Approximate values from a learned model for materials that may not exist:

Formula  Symmetry  Functional  Abbe value
Cs$_{3}$Ca(SiO$_{3}$)(PO$_{4}$)  P2$_{1}$/m  ML-r²SCAN shifted to the HSE06 gap  61.0
Cs$_{2}$VO(P$_{2}$O$_{7}$)  Pnma  ML-r²SCAN+U shifted to the HSE06 gap  56.3
Ba$_{2}$SiS$_{4}$  Ama2  ML-r²SCAN+rVV10 shifted to the HSE06 gap  22.6
BaSnB$_{2}$S$_{6}$  P1  ML-r²SCAN shifted to the HSE06 gap  12.1